At the ML-r2SCAN level, orthorhombic HfPd<sub>2</sub>NiIr<sub>2</sub>Ga<sub>3</sub> (#49) shows a position of the reflectivity dip of 494 nm.
According to ML-HSE06, triclinic (YNO<sub>3</sub>Br)(AsF<sub>6</sub>) (#2) has an estimated E<sub>g</sub>^SOC of 3.80 eV.
According to ML-r2SCAN+rVV10 and r2SCAN, AlZn3GaTe2S4 (P1) has a largest piezoelectric energy harvesting (PEH) figure of merit of 0.25 GPa.
According to ML-r2SCAN, tetragonal Sr<sub>2</sub>Ca<sub>2</sub>La<sub>17</sub>Si<sub>3</sub>Pd<sub>16</sub> (#115) has a total density of states (TDOS) at E<sub>F</sub> of 0.596 per eV per atom.
According to ML-r2SCAN+rVV10, WC(11-20) (P-6m2) covered by CdCl<sub>2</sub>(0001) (R-3m) has a shortest interatomic distance across the interface of 2.80 Å.
At the ML-r2SCAN+U shifted to the HSE06 gap level, rhombohedral CuFe<sub>5</sub>(AsO<sub>4</sub>)<sub>6</sub> (#146) shows a n<sub>o</sub>(589 nm) of 2.09.
According to ML-r2SCAN, monoclinic Er<sub>2</sub>W<sub>3</sub>O<sub>12</sub> (#15) has an average phonon frequency ⟨ω⟩ of 383 cm⁻¹.
According to ML-r2SCAN, orthorhombic Cu<sub>6</sub>Nb<sub>5</sub>Rh (#71) has a Fermi-level density of states g(E<sub>F</sub>) in the presence of SOC of 0.71 per eV per atom.